Rough figures, taken from calculations and perturbed at random

wurtzite GaN, Sn in place of one Ga atom beside Li substituting for Ga | approximate HSE06 | E(0/-1) − E_VBM 0.74 eV
corundum (Al2O3), C_Al-O_i pair | approximate HSE06 (remark: the host may rearrange around C_Al–O_i(+3)) | transition level for +3/+2 relative to the VBM 0.12 eV
silicon, C_Si-Sb_Si complex | approximate HSE06 | thermodynamic charge transition level (+1/0) from the valence band 0.66 eV
HfZrO4 (Pc), C_O-Ga_Hf pair, an ordered alloy | approximate HSE06 | +1/-3 level relative to the VBM 3.22 eV
quartz (SiO2) (P3221), complex of C in place of one O atom and substitutional Mg on the Si sublattice | approximate HSE06 (remark: C_O–Mg_Si(+1) may not be converged) | +1/0 level, VBM-referenced 4.4 eV
monoclinic HfO2, Sn on Hf's site next to Sn on Hf's site | approximate HSE06 (remark: some electrons of Sn_Hf–Sn_Hf(-4) may be the host's own; the host may rearrange around Sn_Hf–Sn_Hf(-4)) | thermodynamic -2/-4 level above the valence band 4.7 eV
MgO (Fm-3m), Sc occupying one Mg site and the V_Mg defect on neighbouring sites | approximate HSE06 | thermodynamic +2/+1 level above the valence band 0.13 eV
wurtzite BeO (P63mc), nearest-neighbour configuration of the Be monovacancy and a single F atom replacing O | approximate HSE06 | thermodynamic charge transition level (+1/0) from the valence band 1.72 eV
C (Fd-3m), Mg on C's site next to Si on C's site | approximate HSE06 | transition level for -1/-2 relative to the VBM 4.91 eV
hexagonal BN, substitutional silicon on the boron sublattice beside an oxygen atom occupying a nitrogen site | approximate HSE06 | +1/0 charge-state transition energy above the VBM 2.27 eV
zinc-blende GaAs (F-43m), substitutional Se on the As site as a nearest neighbour of Si at a site normally held by Ga | approximate HSE06 | ε(+2/0) − E_V 0.8 eV
4H-SiC, S on C's site next to interstitial C | approximate HSE06 (remark: S_C–C_i(0) has rearranged away from the named sites) | +1/0 ionization level above the VBM 1.11 eV
cubic In2O3, N on O's site next to a vacancy of In | approximate HSE06 | energy of the +2/0 transition above the valence band top 2.31 eV
beta-Si3N4, complex of the Si-on-N substitution and substitutional Ti on the Si site at nearest-neighbour separation | approximate HSE06 | ε(0/-2) referenced to the valence band edge 4.08 eV
wurtzite ZnO, complex of a N atom occupying an O site and a Zn_i interstitial | approximate HSE06 | transition level for +2/+1 relative to the VBM -0.45 eV
hexagonal La2O3, substitutional nitrogen on the oxygen sublattice | approximate HSE06 (remark: N_O(+4) may not be converged; the host may rearrange around N_O(+2)) | transition level for +4/+2 relative to the VBM 2.02 eV